Surrogate-model predictions

formula  functional  work of separation [J/m²]
PtTe(0001) on a NbPd<sub>3</sub>(101) substrate  ML-r2SCAN+rVV10  2.52
TiRe(100) on a SrMg(100) substrate  ML-r2SCAN+rVV10  3.18